Estimates for ideal, clean interfaces

the BaWO$_{4}$(101)–Co(0001) interface was studied in estimated r²SCAN+rVV10 (remark: this method failed a lab check: a work of adhesion's change between two substrates), where its interface separation energy equals 0.6 J m-2.